These calculated values have been blurred a little, so none is exact

Within approximate r2SCAN meta-GGA, diffusion of O-site N via O vacancies in bixbyite scandium oxide (singly positive) is found to have a migration barrier for 3D diffusion of 1.31 eV.